These calculated values have been blurred a little, so none is exact.

Result for B on C's site next to interstitial O in 4H-SiC (P63mc), approximate HSE06 level, binding energy (positive if they attract) (between neutral defects): 1.29 eV.
With the approximate HSE06 functional, the binding energy (positive if they attract) (between neutral defects) for the Ge-P pair (Ge$_\text{Si}$–P$_\text{C}$) in 4H-SiC (P6$_3$mc) works out to about 0.09 eV.
Based on approximate HSE06, the binding energy (positive if they attract) (between neutral defects) for the As-S pair (As$_\text{Si}$–S$_\text{O}$) in quartz (SiO$_2$) (P3$_2$21) is estimated at about 0.89 eV.
System: the Hf-Hf pair (Hf$_\text{Al}$–Hf$_\text{Al}$) in rhombohedral perovskite AlLaO$_3$ (remark: the host may rearrange around Hf_Al–Hf_Al(0)); functional: approximate HSE06; binding energy (positive if they attract) (between neutral defects): 0.73 eV.
Going by approximate HSE06, the binding energy (positive if they attract) (between neutral defects) for the Zr-Cu pair (Zr$_\text{Si}$–Cu$_\text{i}$) in low quartz (SiO$_2$) should be about 1.08 eV.
Property: binding energy (positive if they attract) (between neutral defects); system: C on O's site next to Ge on Al's site in alpha-Al2O3 (R-3c); approximate HSE06 value: 4.24 eV.
According to approximate HSE06, the binding energy (positive if they attract) (between neutral defects) for the Te-C pair (Te$_\text{Si}$–C$_\text{i}$) in diamond cubic Si (Fd$\bar{3}$m) (remark: the host may rearrange around Te_Si–C_i(0)) equals 1.68 eV.
Based on approximate HSE06, the binding energy (positive if they attract) (between neutral defects) for the Zn-Li pair (Zn$_\text{Si}$–Li$_\text{i}$) in Si-I is estimated at about 2.06 eV.
Here the binding energy (positive if they attract) (between neutral defects) for S on Si's site next to Zn on Si's site in diamond cubic Si (Fd-3m) is given by approximate HSE06 as 2.8 eV.
For the C-O pair (C$_\text{As}$–O$_\text{As}$) in B3 AlAs, approximate HSE06 gives the binding energy (positive if they attract) (between neutral defects) as 1.95 eV.
Density functional theory with approximate HSE06 puts the binding energy (positive if they attract) (between neutral defects) for the Hf-N pair (Hf$_\text{Al}$–N$_\text{O}$) in rhombohedral AlLaO$_3$ at about 3.81 eV.
The short answer is that the approximate HSE06 binding energy (positive if they attract) (between neutral defects) for the Zn-H pair (Zn$_\text{Cu}$–H$_\text{i}$) in Cu$_2$O (Pn$\bar{3}$m) is about 1.60 eV.
The binding energy (positive if they attract) (between neutral defects) that approximate HSE06 assigns to the Mg-N pair (Mg$_\text{In}$–N$_\text{O}$) in bixbyite In$_2$O$_3$ is 1.3 eV.
